Estimates from a network trained on simulations for possibly hypothetical materials (not simulated directly).

Within ML-DFT (r2SCAN), tetragonal YRu4B4 (yttrium ruthenium boride) (I41/acd) is found to have an enthalpy of formation of -0.51 eV/atom. tetragonal Al6 Ga3 Sb7 Te3 (I-4) was studied in ML-DFT (r2SCAN), where its enthalpy of formation equals -0.30 eV/atom. triclinic Mg11Mo12O48 (magnesium molybdenum oxide) (P-1) was studied in ML-r2SCAN+U, where its enthalpy of formation equals -2.33 eV/atom. Within ML-DFT (r2SCAN), tetragonal Sr2MgIn3Ge4 (strontium magnesium indium germanide) (P-4m2) is found to have an enthalpy of formation of -0.33 eV/atom.